Neural-network predictions for known or invented materials (not first-principles results).

At the ML-r2SCAN+rVV10 level, Np2AgS7 (space group P1) shows a bulk modulus of 38.7 GPa.
At the ML-r2SCAN+rVV10 with HSE06 band edges level, apatite Ca5P3O12F(11-20) with a cubic CuBr(100) overlayer shows a valence offset (film less substrate) of 2.94 eV.
At the ML-r2SCAN+U level, Ca3TiCo2O12 (space group P-4m2) shows a hole mass of 3.7 m_e.
At the ML-r2SCAN+rVV10 level, monolayer SnS2 on Ag(100) shows a unrelaxed work of separation of 0.94 J/m².
According to ML-r2SCAN, Li3Y8Be2NiRh (space group Cm) has a plasma frequency of 1.85 eV.
At the ML-r2SCANh level, Ca3SnSe4 (space group P4/mmm) shows a static dielectric constant of 70.
At the ML-r2SCAN level, an isolated Al solute atom in iron (space group Im-3m) shows a heat of solution from its element of -0.73 eV.
According to ML-r2SCAN with HSE06 band edges, the V3B2/AlGaN2(0001) metal-semiconductor junction (remark: this method failed a lab check) has an electron barrier of 1.13 eV.
At the ML-r2SCAN+D3 level, amorphous Ge0.31As0.18Se0.51 (remark: a learned potential made the glass) shows a predicted gap without tail states of 1.50 eV.
According to ML-HSE06, Zn3AlB6PS12 (space group R3m) has an electronic permittivity of 5.98.
At the ML-r2SCAN level, HfO2 covered by NiPt, with 7 O/nm² at the interface (remark: a learned potential made the glass; this method failed a lab check) shows an effective work function of 5.93 eV.
According to an ML model of a learned potential, amorphous Al0.37La0.32Si0.31O1.655 has a density of 3.99 g/cm³.